Estimates, from a fitted model

Furthermore, Cd0.88S0.85Ga0.15P0.12 exhibits an ML-estimated bandgap of 1.92 electron-volts.

Furthermore, AlSnFe2 exhibits an ML-estimated κ_L of 9 W/(m K).

Furthermore, caesium zirconate exhibits an ML-estimated bandgap of 5.31 electron-volts.

Furthermore, Na2SrP2CoO8 exhibits an ML-estimated volume per atom of 12.58 Å³.

Furthermore, Li2SiF6 exhibits an ML-estimated refractive index n of 1.3.

Furthermore, LaGa4As12 exhibits an ML-estimated bulk modulus of 72 GPa.

Furthermore, Mg2VBi3O9 exhibits an ML-estimated bandgap of 2.91 electron-volts.

Furthermore, YMgCr0.16Co3.84 [F-43m] exhibits an ML-estimated Debye temperature θ_D of 340 kelvin.